crystal & symmetry & system & functional & remark & transition level above valence band (0/-1) [eV] \\
\hline
YWN3 & P21/m & Mn_W center & ML-r²SCAN with HSE06 band edges & further charges may be stable & 1.12 \\
BaMg5Bi4 & P-3m1 & Ni on Mg's site & ML-r²SCAN+rVV10 with HSE06 band edges & further charges may be stable & 0.17 \\
CuHgSBr & Pmma & Vac_Cu center & ML-HSE06 & further charges may be stable & 0.17 \\
ordered Sc0.125Al0.875N & Cm & C_N center & ML-r²SCAN with HSE06 band edges & further charges may be stable & 1.96 \\
MoTe2 & P-6m2 & Mn on Mo's site & ML-DD-RSH-CAM & further charges may be stable & 0.73 \\
BaAs2 & Pc & Hf_As center & ML-r²SCAN+rVV10 with HSE06 band edges & further charges may be stable & 0.63 \\
LaSbS3 & P212121 & Sb_S center & ML-DD-RSH-CAM & further charges may be stable & 0.85 \\
Ba2ZnN2 & I4/mmm & Li_Zn center & ML-HSE06 & further charges may be stable & 0.22 \\